Read every value below as a machine-learned estimate of what the stated method would give, not as a calculation or measurement. Some random noise has been added.

The ML-estimated r2SCAN result for the segregation energy (best interface site versus semiconductor bulk, negative values favour pile-up) of the Rh2Si (Co2Si type)/Si(111) interface with Ag at an interstitial site (remark: an idealized interface) is -2.5 eV.
Property: segregation energy per dopant atom; system: substitutional P at the interface between Ta (bcc) and Si(110) (remark: an idealized interface); ML-estimated r2SCAN value: about -1.8 eV.
For a defect pair of a Nb interstitial defect and a Si dopant on a Ca site in CaF₂ (Fm3̄m, #225), ML-estimated HSE06 gives the E_b (neutral pair from neutral constituents, positive = bound) as 0.7 eV.
Estimated pair binding energy (positive if bound) for neutral defects for the (Al_i–Cu_i) defect complex in theta-Al2O3 (ML-estimated HSE06): about -0.5 eV.
If ML-estimated r2SCAN is used for an interface between La5Si3 and Ge(111) containing a single Si atom replacing Ge (remark: an idealized interface), the resulting segregation energy per dopant atom is -0.2 eV.
Going by ML-estimated HSE06, the interstitial trapping energy for a complex of one vacancy and two Se on adjoining lattice sites in diamond cubic Si (Fd-3m) with an interstitial vanadium atom attached (remark: all defects neutral) should be 1.7 eV.
With exchange and correlation described by ML-estimated HSE06, the binding energy of the complex (neutral pair from neutral constituents, positive = bound) for Be on Si's site next to interstitial Mo in Si2N2O (Cmc21) is 5.96 eV.
Modelling a-La2O3 on Ge(100) with an extra B atom between lattice sites at the interface (remark: an idealized interface; a learned potential made the glass) with ML-estimated r2SCAN, one finds that the solute segregation energy (energy with the dopant at its preferred interface site less that with it in the semiconductor) is about -2.8 eV.
With exchange and correlation described by ML-estimated r2SCAN+rVV10, the interfacial work of separation (both surfaces relaxed, impurity retained by the one that binds it more strongly) for Al(111) on tetragonal zirconia-type HfO2(101) with 6.7e14 atoms/cm² of Cl where the two meet (remark: this method failed a lab check: a work of adhesion's change between two substrates) is 0.8 J m⁻².
If you need the association energy (neutral defects, energy cost of separating the pair) for Ta_i-Ge_W in 2H-tungsten(IV) sulfide (No. 194), ML-estimated HSE06 gives 2.3 eV.
The entry for the Mo interstitial placed at the Y5Ge3 (Mn5Si3 type)-on-Ge(111) interface (remark: an idealized interface) records the ML-estimated r2SCAN segregation energy (energy change on moving the dopant from inside the semiconductor to its most stable interface site) as -3.7 eV.
What does ML-estimated HSE06 give for the binding energy (positive if they attract) (between neutral defects) of a pair made of a Cr-on-Cu substitution and a Ta interstitial defect in Cu2O (Pn-3m, #224)? 0.9 eV.
